Estimated by a model fitted to DFT

Calculations on Hf on W's site next to Si on W's site in bulk 2H-WSe2 with estimated HSE06 (remark: shallow levels aren't counted) yield a transition level for 0/-1 relative to the VBM of 0.13 eV.
Calculations on a Cd_Y substitution next to a Sr atom occupying an Y site in cubic Y2O3 (Ia-3) with ML-estimated HSE06 (remark: shallow levels aren't counted) yield a location of ε(-1/-2) above the valence band edge of 1.36 eV.
With surrogate HSE06, we obtain for a complex of As substituting for N and S replacing a N atom in wurtzite AlN (P63mc) (remark: shallow levels aren't counted) a location of ε(+2/+1) above the valence band edge of 0.98 eV.
With estimated HSE06, we obtain for C at a site normally held by Hf immediately neighbouring Si occupying one Hf site in monoclinic HfO2 (remark: shallow levels aren't counted) a (+4/+3) level measured from the valence band maximum of 0.06 eV.
Calculations on a complex of Na substituting for Sn and Ta substituting for Sn in rutile SnO2 with ML-estimated HSE06 (remark: shallow levels aren't counted) yield a transition level above valence band (+1/0) of 0.38 eV.
Calculations on substitutional Si on the O site and substitutional Al on the In site side by side in bixbyite In2O3 (Ia-3) with ML-predicted HSE06 (remark: shallow levels aren't counted) yield a position of the +6/+4 level above the VBM of 1.41 eV.
With ML-predicted HSE06, we obtain for a nearest-neighbor pair of substitutional Li on the Zn sublattice and Ag replacing an In atom in crystalline InGaZnO4, with Ga and Zn ordered in rows (remark: shallow levels aren't counted) a position of the 0/-1 level above the VBM of 0.81 eV.
With estimated HSE06, we obtain for Y occupying one Mg site and substitutional Cu on the Mg site side by side in rock-salt MgO (remark: shallow levels aren't counted) an energy of the +2/+1 transition above the valence band top of 0.76 eV.
Calculations on Ti occupying one Ga site and substitutional La on the Ga site on neighbouring sites in monoclinic Ga2O3 with ML-HSE06 (remark: shallow levels aren't counted) yield a +1/0 thermodynamic level (from VBM) of 3.67 eV.
With ML-estimated HSE06, we obtain for the first-neighbour pair formed by Be on the Zr sublattice and substitutional Mg on the Zr site in HfZrO4 (Pc) (an ordered alloy) (remark: shallow levels aren't counted) a position of the -2/-4 level above the VBM of 1.99 eV.
With ML-HSE06, we obtain for the Ag_Zr-N_O pair in monoclinic ZrO2 (P21/c) (remark: shallow levels aren't counted) a ε(0/-1) referenced to the valence band edge of 2.45 eV.
Calculations on the V_Zr defect directly beside a single Cd atom replacing Si in zircon, ZrSiO4 with ML-predicted HSE06 (remark: shallow levels aren't counted) yield a thermodynamic +1/0 level above the valence band of 0.72 eV.